Calculated results with some random noise added

sapphire (Al2O3), vacancy–fluorine complex (V_Al–F_O) by approximate HSE06 (remark: the host may rearrange around F_O–v_Al(+2); the host may rearrange around v_Al(+1); v_Al can rearrange into a lower defect) -> binding energy (positive if they attract) (F_O(+1) + v_Al(+1) → F_O–v_Al(+2)) 0.8 eV
monoclinic HfO2, titanium–aluminum complex (Ti_Hf–Al_Hf) by approximate HSE06 -> binding energy (positive if they attract) (between neutral defects) 0.74 eV
alpha-quartz SiO2, vacancy–vacancy complex (V_Si–V_O) by approximate HSE06 -> binding energy (positive if they attract) (Fermi level at mid-gap) 4.91 eV
GaN (gallium nitride), fluorine–arsenic complex (F_i–As_N) by approximate HSE06 (remark: the host may rearrange around As_N–F_i(+1); As_N–F_i can rearrange into a lower defect; F_i can rearrange into a lower defect) -> binding energy (positive if they attract) (As_N(0) + F_i(+1) → As_N–F_i(+1)) 1.83 eV
4H-SiC (P63mc), gallium–chlorine complex (Ga_Si–Cl_C) by approximate HSE06 -> binding energy (positive if they attract) (Cl_C(+1) + Ga_Si(-1) → Cl_C–Ga_Si(0)) 1.24 eV
AlN (aluminum nitride), silicon–silicon complex (Si_Al–Si_Al) by approximate HSE06 -> binding energy (positive if they attract) (Si_Al(-1) + Si_Al(+1) → Si_Al–Si_Al(0)) 0.61 eV
diamond-cubic Ge (Fd-3m), B on Ge's site next to Sb on Ge's site by approximate HSE06 -> binding energy (positive if they attract) (between neutral defects) 1.35 eV
monoclinic HfZrO4 (hafnium zirconium oxide) (Pc), tungsten–lanthanum complex (W_Hf–La_Zr), chemically ordered alloy by approximate HSE06 -> binding energy (positive if they attract) (La_Zr(0) + W_Hf(+2) → La_Zr–W_Hf(+2)) 0.31 eV
wurtzite ZnO (P63mc), Cl on O's site next to In on Zn's site by approximate HSE06 -> binding energy (positive if they attract) (Fermi level at mid-gap) -0.73 eV
InGaZnO4 (P2/m), W on In's site next to Zn on Ga's site, an ordered alloy by approximate HSE06 -> binding energy (positive if they attract) (Fermi level at the conduction band's bottom) 0.48 eV
Si, gallium–aluminum complex (Ga_Si–Al_Si) by approximate HSE06 -> binding energy (positive if they attract) (Fermi level at the valence band's top) 0.85 eV
monoclinic ZrO2 (P21/c), interstitial O next to interstitial O by approximate HSE06 -> binding energy (positive if they attract) (O_i(0) + O_i(+1) → O_i–O_i(+1)) -0.36 eV